Output of a DFT surrogate for real and hypothetical materials:

[ML-r²SCAN+rVV10 with HSE06 band edges] Fm-3m Ag(111) on I4/mmm Ba2ZnN2(101), fit 2 (remark: this method failed a lab check): n-type Schottky barrier = 0.77 eV
[ML-r²SCAN+rVV10 with HSE06 band edges] I4/mcm V5Si3(100) on R-3m BaTiF6(11-20) (remark: this method failed a lab check): n-type Schottky barrier = 0.50 eV